Estimated by a model fitted to DFT

Calculations on P on Ti's site next to a vacancy of O in anatase TiO2 with ML-HSE06 (remark: shallow levels aren't counted) yield a ε(+3/+1) measured down from the conduction band edge of 0.29 eV.

With ML-estimated HSE06, we obtain for Ag on Hf's site next to S on O's site in hafnon (HfSiO4) (remark: shallow levels aren't counted) a distance of the +3/+1 level below the conduction band of 6.13 eV.

With surrogate HSE06, we obtain for substitutional Mn on the Hf site next to a single W atom replacing Hf in monoclinic HfO2 (P21/c) (remark: shallow levels aren't counted) a distance of the +1/0 level below the conduction band of 3.27 eV.

Calculations on a complex of substitutional Au on the C sublattice and Ge at a Si site in 4H-SiC with surrogate HSE06 (remark: shallow levels aren't counted) yield a ε(0/-1) measured down from the conduction band edge of 1.61 eV.

Calculations on the B_Al substitutional defect with substitutional Mg on the Al site as its nearest neighbour in rhombohedral LaAlO3 with ML-HSE06 (remark: shallow levels aren't counted) yield a transition level below conduction band (0/-1) of 4.56 eV.

With estimated HSE06, we obtain for the Ba_Zn-Re_Zn pair in wurtzite ZnO (P63mc) (remark: shallow levels aren't counted) a +3/+2 thermodynamic level below the CBM of 1.39 eV.

Calculations on the V_Sn defect and substitutional P on the O site side by side in α-SnO with surrogate HSE06 (remark: shallow levels aren't counted) yield a ε(0/-1) measured down from the conduction band edge of 0.23 eV.

Calculations on a nearest-neighbor pair of a vacant Mo site and N on the S site in molybdenite (MoS2) (P63/mmc) with ML-HSE06 (remark: shallow levels aren't counted) yield a charge transition level (0/-1) below the conduction band minimum of 1.28 eV.

With ML-predicted HSE06, we obtain for one F atom in an interstitial position as a nearest neighbour of one Ru atom in place of a host Si atom in diamond cubic Si (Fd-3m) (remark: shallow levels aren't counted) an energy of the +1/0 transition below the conduction band bottom of 0.32 eV.

With ML-HSE06, we obtain for the first-neighbour pair formed by La at a site normally held by Zr and the W_Zr substitutional defect in monoclinic ZrO2 (remark: shallow levels aren't counted) a +2/+1 transition level relative to the CBM (downward) of 4.77 eV.

With ML-predicted HSE06, we obtain for a complex of P substituting for B and a vacancy left by a missing As atom at nearest-neighbour separation in cubic BAs (F-43m) (remark: shallow levels aren't counted) a 0/-1 transition level relative to the CBM (downward) of 0.43 eV.

Calculations on Br on O's site next to interstitial K in α-quartz SiO2 with surrogate HSE06 (remark: shallow levels aren't counted) yield an energy of the 0/-2 transition below the conduction band bottom of 0.33 eV.

With estimated HSE06, we obtain for interstitial Ga next to interstitial N in wurtzite GaN (remark: shallow levels aren't counted) a transition level below conduction band (+2/0) of 0.76 eV.

Calculations on the C_As-Ni_i complex in zinc-blende GaAs with ML-estimated HSE06 (remark: shallow levels aren't counted) yield a 0/-1 transition level relative to the CBM (downward) of 0.82 eV.

Calculations on a nearest-neighbor pair of an extra, interstitial gallium atom and lithium on the gallium site in β-Ga2O3 (C2/m) with ML-estimated HSE06 (remark: shallow levels aren't counted) yield a ε(+3/+2) measured down from the conduction band edge of 3.91 eV.

Calculations on interstitial F adjacent to a single Mn interstitial in bixbyite In2O3 with ML-predicted HSE06 (remark: shallow levels aren't counted) yield an energy of the +1/0 transition below the conduction band bottom of 0.29 eV.

With ML-HSE06, we obtain for one F atom in an interstitial position next to substitutional Be on the Al site in alpha-Al2O3 (remark: shallow levels aren't counted) a CBM-referenced depth of ε(+2/+1) of 7.76 eV.

With ML-estimated HSE06, we obtain for Au replacing a C atom next to a C_i interstitial in diamond (remark: shallow levels aren't counted) an energy of the +2/+1 transition below the conduction band bottom of 5.14 eV.